Estimates for ideal, clean interfaces

1T-PdTe2(0001) covered by cubic YPt3(110) by ML-predicted r2SCAN+rVV10 -> work per unit area to separate the interface into two free surfaces 2.35 J m⁻²
Pb(111)/ZrO2(210) (polar orthorhombic hafnia structure) by ML-predicted r2SCAN+rVV10 (remark: this method failed a lab check: a work of adhesion's change between two substrates) -> reversible work per unit area to separate the interface into two free surfaces 0.6 J m⁻²
cubic LuNiSb(110) covered by α-BaCu2S2(001) by ML-predicted r2SCAN+rVV10 -> work per unit area to separate the interface into two free surfaces 1.96 J m⁻²
bcc W(110) covered by rock-salt GdSb(100) by ML-predicted r2SCAN+rVV10 -> work per unit area to separate the interface into two free surfaces 3.11 J m⁻²